These calculated values have been blurred a little, so none is exact

We ran approximate HSE06 on the niobium-nitrogen pair (Nb<sub>Hf</sub>–N<sub>O</sub>) in monoclinic HfO<sub>2</sub> and found that its trap level E<sub>t</sub> − E<sub>v</sub> (-/2-) is 4.45 eV.